Formula & Theory & Remark & Result \\
\hline
Hg0.6875Cd0.3125S/GaP0.25Sb0.75 on InP(001) & ML-HSE06 + SOC & this method failed a lab check & conduction band step from Hg0.6875Cd0.3125S to GaP0.25Sb0.75 1.19 eV \\
In0.5Al0.5As0.0625P0.9375/In0.4375Al0.5625As on GaAs(001) & ML-HSE06 + SOC & this method failed a lab check & conduction band step from In0.5Al0.5As0.0625P0.9375 to In0.4375Al0.5625As 0.03 eV \\
interface of gallium phosphide with gallium arsenide on a (001) Al0.8125Ga0.1875P substrate & ML-HSE06 + SOC & this method failed a lab check & conduction band step from GaP to GaAs -0.04 eV \\
Al0.5625Ga0.4375As/AlAs0.3125P0.4375Sb0.25 on GaAs(001) & ML-HSE06 + SOC & this method failed a lab check & conduction band step from Al0.5625Ga0.4375As to AlAs0.3125P0.4375Sb0.25 -0.37 eV \\
interface of indium phosphide with germanium on a (001) GaAs substrate & ML-HSE06 + SOC & this method failed a lab check & conduction band step from InP to Ge 0.09 eV \\
Si0.09375Ge0.90625/Si0.375Ge0.625 on Si0.5Ge0.5(001) & ML-HSE06 + SOC & this method failed a lab check & conduction band step from Si0.09375Ge0.90625 to Si0.375Ge0.625 -0.12 eV \\
interface of In0.125Ga0.875P with gallium phosphide on a (110) GaP substrate & ML-HSE06 + SOC & this method failed a lab check & conduction band step from In0.125Ga0.875P to GaP 0.10 eV \\
interface of In0.5625Ga0.4375P0.375Sb0.625 with Zn0.25Cd0.75Se on a (110) GaSb substrate & ML-HSE06 + SOC & this method failed a lab check & conduction band step from In0.5625Ga0.4375P0.375Sb0.625 to Zn0.25Cd0.75Se -0.24 eV \\
interface of In0.8125Al0.1875Sb with Hg0.1875Mg0.8125Te on a (001) CdTe substrate & ML-HSE06 + SOC & this method failed a lab check & conduction band step from In0.8125Al0.1875Sb to Hg0.1875Mg0.8125Te 0.60 eV \\
interface of Al0.125Ga0.875P0.625Sb0.375 with gallium arsenide on a (110) GaAs substrate & ML-HSE06 + SOC & this method failed a lab check & conduction band step from Al0.125Ga0.875P0.625Sb0.375 to GaAs -0.25 eV \\
Al0.0625Ga0.9375N/In0.125Al0.375Ga0.5N on In0.0625Ga0.9375N(10−10) & ML-HSE06 + SOC & this method failed a lab check & conduction band step from Al0.0625Ga0.9375N to In0.125Al0.375Ga0.5N -0.01 eV \\
interface of In0.625Al0.1875Ga0.1875As with In0.8125Ga0.1875As on a (001) InAs substrate & ML-HSE06 + SOC & this method failed a lab check & conduction band step from In0.625Al0.1875Ga0.1875As to In0.8125Ga0.1875As -0.24 eV \\
Si0.375Ge0.625/GaAs0.625P0.375 on InP(110) & ML-HSE06 + SOC & this method failed a lab check & conduction band step from Si0.375Ge0.625 to GaAs0.625P0.375 0.11 eV \\
interface of InAs0.9375Sb0.0625 with AlAs0.0625Sb0.9375 on a (001) ZnTe substrate & ML-HSE06 + SOC & this method failed a lab check & conduction band step from InAs0.9375Sb0.0625 to AlAs0.0625Sb0.9375 1.38 eV \\
interface of Si0.71875Ge0.28125 with Si0.46875Ge0.53125 on a (001) Ge substrate & ML-HSE06 + SOC & this method failed a lab check & conduction band step from Si0.71875Ge0.28125 to Si0.46875Ge0.53125 0.24 eV \\
In0.4375Al0.5625As0.875P0.125/AlAs on GaSb(001) & ML-HSE06 + SOC & this method failed a lab check & conduction band step from In0.4375Al0.5625As0.875P0.125 to AlAs 0.05 eV \\
interface of germanium with Si0.71875Ge0.21875Sn0.0625 on a (001) Zn0.75Cd0.25Se substrate & ML-HSE06 + SOC & this method failed a lab check & conduction band step from Ge to Si0.71875Ge0.21875Sn0.0625 -0.28 eV \\
interface of indium arsenide with Hg0.1875Cd0.8125S on a (110) Ge substrate & ML-HSE06 + SOC & this method failed a lab check & conduction band step from InAs to Hg0.1875Cd0.8125S -0.07 eV \\
interface of zinc telluride with In0.75Al0.25P on a (001) GaSb substrate & ML-HSE06 + SOC & this method failed a lab check & conduction band step from ZnTe to In0.75Al0.25P -0.81 eV \\
In0.1875Al0.125Ga0.6875As/Hg0.375Zn0.125Mg0.5S on InP(001) & ML-HSE06 + SOC & this method failed a lab check & conduction band step from In0.1875Al0.125Ga0.6875As to Hg0.375Zn0.125Mg0.5S -0.05 eV \\
interface of Cd0.25Mg0.75S0.3125Se0.6875 with In0.4375Al0.5Ga0.0625P on a (001) GaAs substrate & ML-HSE06 + SOC & this method failed a lab check & conduction band step from Cd0.25Mg0.75S0.3125Se0.6875 to In0.4375Al0.5Ga0.0625P 0.08 eV \\
interface of indium arsenide with In0.25Al0.6875Ga0.0625As on a (001) InP substrate & ML-HSE06 + SOC & this method failed a lab check & conduction band step from InAs to In0.25Al0.6875Ga0.0625As 0.96 eV \\
interface of In0.375Ga0.625As0.8125P0.1875 with In0.6875Al0.3125P on a (001) GaAs substrate & ML-HSE06 + SOC & this method failed a lab check & conduction band step from In0.375Ga0.625As0.8125P0.1875 to In0.6875Al0.3125P 0.51 eV \\
interface of Hg0.25Mg0.75Se with zinc telluride on a (001) InP substrate & ML-HSE06 + SOC & this method failed a lab check & conduction band step from Hg0.25Mg0.75Se to ZnTe 1.16 eV \\
GaAs0.4375Sb0.5625/In0.8125Ga0.1875As0.5Sb0.5 on GaSb(001) & ML-HSE06 + SOC & this method failed a lab check & conduction band step from GaAs0.4375Sb0.5625 to In0.8125Ga0.1875As0.5Sb0.5 -0.18 eV \\
interface of Si0.125Ge0.875 with germanium on a (001) Ge0.9Sn0.1 substrate & ML-HSE06 + SOC & this method failed a lab check & conduction band step from Si0.125Ge0.875 to Ge -0.02 eV \\
Si0.28125Ge0.71875/Ge on Si0.3125Ge0.6875(001) & ML-HSE06 + SOC & this method failed a lab check & conduction band step from Si0.28125Ge0.71875 to Ge 0.06 eV \\
Si0.59375Ge0.40625/Si0.9375Ge0.0625 on Si0.75Ge0.25(110) & ML-HSE06 + SOC & this method failed a lab check & conduction band step from Si0.59375Ge0.40625 to Si0.9375Ge0.0625 -0.17 eV \\
interface of InAs0.6875P0.3125 with InAs0.3125P0.6875 on a (001) InP substrate & ML-HSE06 + SOC & this method failed a lab check & conduction band step from InAs0.6875P0.3125 to InAs0.3125P0.6875 0.17 eV \\
interface of In0.375Al0.125Ga0.5P with gallium arsenide on a (001) In0.375Al0.625As substrate & ML-HSE06 + SOC & this method failed a lab check & conduction band step from In0.375Al0.125Ga0.5P to GaAs -0.38 eV \\
interface of gallium antimonide with In0.4375Ga0.5625P0.4375Sb0.5625 on a (001) GaSb substrate & ML-HSE06 + SOC & this method failed a lab check & conduction band step from GaSb to In0.4375Ga0.5625P0.4375Sb0.5625 -0.28 eV \\
GaN/Mg0.125Zn0.875O on GaN(10−10) & ML-HSE06 + SOC & this method failed a lab check & conduction band step from GaN to Mg0.125Zn0.875O -0.20 eV \\